At the ML-HSE06 + SOC level, the InAs/In₀.₃₇₅Al₀.₃₁₂₅Ga₀.₃₁₂₅As interface, strained to InP (001) (remark: this method failed a lab check) shows a valence band offset of InAs with respect to In₀.₃₇₅Al₀.₃₁₂₅Ga₀.₃₁₂₅As of 0.26 eV.
According to ML-HSE06 + SOC, the AlP/Al₀.₈₁₂₅Ga₀.₁₈₇₅As₀.₇₅P₀.₂₅ interface, strained to AlAs (001) (remark: this method failed a lab check) has a valence band offset of AlP with respect to Al₀.₈₁₂₅Ga₀.₁₈₇₅As₀.₇₅P₀.₂₅ of -0.36 eV.
According to ML-HSE06 + SOC, the In₀.₅₆₂₅Al₀.₄₃₇₅As/CdS₀.₉₃₇₅Te₀.₀₆₂₅ interface, strained to ZnTe (001) (remark: this method failed a lab check) has a valence band offset of In₀.₅₆₂₅Al₀.₄₃₇₅As with respect to CdS₀.₉₃₇₅Te₀.₀₆₂₅ of 0.84 eV.
At the ML-HSE06 + SOC level, GaAs0.25Sb0.75/In0.4375Ga0.5625As0.3125P0.6875 on AlAs0.99Sb0.01(110) (remark: this method failed a lab check) shows a valence band offset of GaAs₀.₂₅Sb₀.₇₅ with respect to In₀.₄₃₇₅Ga₀.₅₆₂₅As₀.₃₁₂₅P₀.₆₈₇₅ of 1.16 eV.
According to ML-HSE06 + SOC, the In₀.₃₁₂₅Ga₀.₆₈₇₅As₀.₇₅Sb₀.₂₅/ZnTe interface, strained to In₀.₉₃₇₅Ga₀.₀₆₂₅P (001) (remark: this method failed a lab check) has a valence band offset of In₀.₃₁₂₅Ga₀.₆₈₇₅As₀.₇₅Sb₀.₂₅ with respect to ZnTe of 0.19 eV.
According to ML-HSE06 + SOC, the Zn₀.₀₆₂₅Cd₀.₉₃₇₅Se/Zn₀.₅Cd₀.₅Se interface, strained to InP (110) (remark: this method failed a lab check) has a valence band offset of Zn₀.₀₆₂₅Cd₀.₉₃₇₅Se with respect to Zn₀.₅Cd₀.₅Se of 0.16 eV.
At the ML-HSE06 + SOC level, the In₀.₄₃₇₅Ga₀.₅₆₂₅P/Al₀.₇₅Ga₀.₂₅As₀.₉₃₇₅Sb₀.₀₆₂₅ interface, strained to GaAs (001) (remark: this method failed a lab check) shows a valence band offset of In₀.₄₃₇₅Ga₀.₅₆₂₅P with respect to Al₀.₇₅Ga₀.₂₅As₀.₉₃₇₅Sb₀.₀₆₂₅ of -0.21 eV.
According to ML-HSE06 + SOC, the Hg₀.₄₃₇₅Cd₀.₅₆₂₅Te/CdTe interface, strained to CdSe₀.₁₂₅Te₀.₈₇₅ (001) (remark: this method failed a lab check) has a valence band offset of Hg₀.₄₃₇₅Cd₀.₅₆₂₅Te with respect to CdTe of 0.23 eV.
At the ML-HSE06 + SOC level, the In₀.₅₆₂₅Ga₀.₄₃₇₅P/GaAs₀.₉₃₇₅Sb₀.₀₆₂₅ interface, strained to Ge (110) (remark: this method failed a lab check) shows a valence band offset of In₀.₅₆₂₅Ga₀.₄₃₇₅P with respect to GaAs₀.₉₃₇₅Sb₀.₀₆₂₅ of -0.55 eV.
According to ML-HSE06 + SOC, Hg0.5Zn0.5S0.3125Te0.6875/In0.1875Ga0.8125Sb on InP(001) (remark: this method failed a lab check) has a valence band offset of Hg₀.₅Zn₀.₅S₀.₃₁₂₅Te₀.₆₈₇₅ with respect to In₀.₁₈₇₅Ga₀.₈₁₂₅Sb of -0.73 eV.
At the ML-HSE06 + SOC level, the In₀.₆₈₇₅Ga₀.₃₁₂₅P/In₀.₃₁₂₅Al₀.₆₈₇₅As₀.₉₃₇₅P₀.₀₆₂₅ interface, strained to InP (001) (remark: this method failed a lab check) shows a valence band offset of In₀.₆₈₇₅Ga₀.₃₁₂₅P with respect to In₀.₃₁₂₅Al₀.₆₈₇₅As₀.₉₃₇₅P₀.₀₆₂₅ of -0.03 eV.
According to ML-HSE06 + SOC, In0.5Ga0.5As0.9375Sb0.0625/AlAs on GaAs(001) (remark: this method failed a lab check) has a valence band offset of In₀.₅Ga₀.₅As₀.₉₃₇₅Sb₀.₀₆₂₅ with respect to AlAs of 0.87 eV.